Surrogate-model predictions

Within surrogate r2SCAN, Pd(i) with charge +2 in monoclinic HfO2 is found to have an activation energy for migration of 3.68 eV. Within ML-predicted HSE06, the nearest-neighbour configuration of an extra H atom between lattice sites and one Mg atom in place of a host Ge atom in zinc-blende SiGe (F-43m) (an ordered alloy) (remark: shallow levels aren't counted) is found to have a +1/-1 level below the conduction band minimum of 1.03 eV. The S vacancy directly beside Li substituting for Mo in 2H-MoS2 (P63/mmc) was studied in estimated HSE06 (remark: shallow levels aren't counted), where its transition level above valence band (-1/-2) equals 0.97 eV. The Al_O-La_Al complex in rhombohedral LaAlO3 was studied in surrogate HSE06, where its energy lowering upon pairing, Al_O(+1) + La_Al(0) → Al_O–La_Al(+1) equals 1.25 eV. The Be_In-F_i complex in bixbyite In2O3 was studied in ML-estimated HSE06 (remark: shallow levels aren't counted), where its ε(-1/-2) above the valence band maximum equals 1.95 eV. Within surrogate HSE06, substitutional La on the Al sublattice beside Fe on the Al site in alpha-Al2O3 is found to have a binding energy with pair and constituents neutral of 0.31 eV. The 1NN complex of a single Ga atom replacing Cu with an empty Cu lattice site in cuprite Cu2O was studied in ML-estimated HSE06, where its binding energy evaluated at the valence band's top equals 1.35 eV. A complex of silicon on the gallium site and an extra, interstitial carbon atom in hexagonal GaN was studied in estimated HSE06 (remark: shallow levels aren't counted), where its depth of the +2/+1 level below the CBM equals 2.02 eV. Within ML-predicted r2SCAN, interstitially diffusing I in the -1 charge state in ZnO (P63mc) (wurtzite) is found to have an activation energy for migration of 0.91 eV. A Na atom at an interstitial site beside Ga at a B site in cubic BN was studied in ML-HSE06, where its pair binding energy at total charge -1 equals 1.45 eV. Within ML-predicted HSE06, substitutional Y on the Zr site paired with Mg occupying one Zr site at nearest-neighbour distance in monoclinic ZrO2 (remark: shallow levels aren't counted) is found to have a transition level below conduction band (-1/-3) of 3.51 eV. Within estimated HSE06, the 1NN complex of a single S atom replacing O with substitutional Fe on the Si site in quartz (SiO2) (P3221) (remark: shallow levels aren't counted) is found to have a ε(+3/+2) above the valence band maximum of 0.02 eV. The Be_Si-Fe_i pair in diamond cubic Si (Fd-3m) was studied in ML-predicted HSE06 (remark: shallow levels aren't counted), where its ε(0/-1) above the valence band maximum equals 0.36 eV. Mo_int [0] in wurtzite AlN was studied in surrogate r2SCAN, where its kinetic barrier to long-range diffusion equals 1.97 eV. Within ML-predicted HSE06, a Mg_W substitution beside fluorine replacing a selenium atom in 2H-WSe2 is found to have a pair binding energy for a Fermi level at the conduction band's bottom of 1.66 eV. The W_Ga substitutional defect next to As occupying one P site in cubic GaP was studied in ML-HSE06, where its binding energy for As_P(0) + W_Ga(-1) → As_P–W_Ga(-1) equals 0.31 eV. Within ML-estimated HSE06, mobile interstitial Mo with charge 0 in ZnTe (zinc-blende) is found to have a diffusion barrier of 1.06 eV. Within estimated r2SCAN, Al_int in the +1 charge state in In0.5Ga0.5As, with In and Ga in alternate (001) planes (the real alloy is mostly random) is found to have a migration barrier of 0.97 eV. Mg atom at an interstitial site with charge 0 in 3C-SiC was studied in estimated r2SCAN, where its hopping barrier for long-range diffusion equals 1.96 eV. Interstitially diffusing Mn in charge state 0 in Hf0.5Zr0.5O2 in hafnia's polar orthorhombic form, with Hf and Zr in alternate (001) planes was studied in ML-r2SCAN, where its long-range migration barrier equals 1.86 eV. Vacancy-mediated Br_N (V_N partner) in TiN (Fm-3m) (rock-salt) was studied in ML-r2SCAN, where its activation energy for migration equals 3.56 eV. The O_Ni–V_Ni complex in orthorhombic NiSi was studied in estimated r2SCAN, where its rate-limiting migration barrier equals 1.96 eV. Within surrogate HSE06, the C_O-Mo_Ga complex in β-Ga2O3 (C2/m) (remark: shallow levels aren't counted) is found to have a +7/+6 level relative to the VBM of 0.72 eV. Within ML-estimated r2SCAN, Ge atom at an interstitial site in charge state +4 in ZrSiO4 (I41/amd) (zircon-type) is found to have a long-range migration barrier of 1.05 eV. Within ML-HSE06, C on Zn's site next to C on Zn's site in zinc-blende ZnS (remark: shallow levels aren't counted) is found to have a position of the 0/-2 level above the VBM of 2.73 eV. Lanthanum substituting for cerium beside substitutional silver on the cerium sublattice in fluorite CeO2 was studied in ML-predicted HSE06, where its neutral binding energy equals 0.98 eV. Interstitial tungsten diffusion in InGaZnO4 (P2/m) (ordered crystalline, charge +2) was studied in surrogate r2SCAN, where its migration barrier equals 1.18 eV. Within ML-predicted HSE06, a complex of Cl replacing a N atom and a N atom occupying an O site in sinoite (Si2N2O) (remark: shallow levels aren't counted) is found to have a transition level above valence band (-1/-3) of 6.24 eV. La occupying one Mg site immediately neighbouring F substituting for O in rock-salt MgO was studied in ML-HSE06, where its binding energy (positive if they attract) (Fermi level at mid-gap) equals -0.48 eV. Within ML-predicted HSE06, interstitial C and a single La atom replacing C side by side in diamond is found to have a binding energy for all-neutral constituents of 3.94 eV. A nearest-neighbor pair of substitutional Ti on the Sn sublattice and substitutional Na on the Sn sublattice in litharge-type SnO was studied in surrogate HSE06, where its binding energy in the neutral charge state equals 0.02 eV. Sr on Hf's site next to Zn on Si's site in HfSiO4 (I41/amd) was studied in ML-HSE06, where its binding energy associated with Sr_Hf(-2) + Zn_Si(-1) → Sr_Hf–Zn_Si(-3) equals -0.36 eV.